Machine-learning estimates, not calculations

zinc-blende ZnTe, migration of the Fe interstitial, +1 charge state; ML-estimated HSE06 hybrid DFT; migration barrier: 0.41 eV
α-quartz GeO2, migration of the S interstitial, -2 charge state; ML-r2SCAN meta-GGA; migration barrier: 0.47 eV
tetragonal ZrO2, migration of the Ta interstitial, +5 charge state; ML-predicted r2SCAN meta-GGA; migration barrier: 3.01 eV